Output of a DFT surrogate for known or invented materials (not calculations)

* Zr₃Ga₄ (Cmcm): ML-DFT (r2SCAN) formation energy -0.6 eV/atom
* melt-quenched amorphous (Ta₀.₅₃P₀.₄₇)₂O₅: ML-r²SCAN+rVV10 (remark: a learned potential made the glass) density 5.1 g/cm³
* LaGd₇Ga₈O₂₄ (Cm): ML-DFT (r2SCAN) mean electron effective mass 0.8 m_e
* amorphous tantalum-molybdenum-zirconium-nickel (32 at.% Ta, 30 at.% Mo, 21 at.% Zr and 17 at.% Ni): ML-DFT (r2SCAN) (remark: a learned potential made the glass; the modulus is about 15% above a fully relaxed glass's) Young's modulus 118 GPa
* NiRh2 (R-3m), (0001) surface: ML-RPBE adsorption energy of N by RPBE 0.0 eV
* SrCoGe₃ (I4mm): ML-DFT (r2SCAN) bulk modulus 84 GPa
* SrZn3In4Ge4N12 (P1): ML-DFT (r2SCAN) formation energy -0.3 eV/atom
* melt-quenched amorphous germanium-silicon-tellurium-selenium (10 at.% Ge, 10 at.% Si, 39 at.% Te and 41 at.% Se): ML-r²SCAN+D3 (remark: a learned potential made the glass) estimated gap without tail states 1.3 eV